Estimates, from a fitted model

Columns: ML-estimated refractive index n; ML-estimated bulk modulus [GPa]; ML-estimated electronic permittivity
FeHKO5P | 1.76, 60, 3.1
K2SrTi4O12 | 2.30, 142, 5.0
In2O2.82Te0.18 | 2.21, 156, 4.6
Zn0.55Mg0.45O | 1.81, 132, 3.2
K3FeC6O6 | 1.64, 36.8, 2.7
Mg4B2ON4 | 1.84, 111, 3.3
AgFe2Se3Br | 3.16, 27.8, 8
CdZn(SiO3)2 | 1.78, 120, 3.1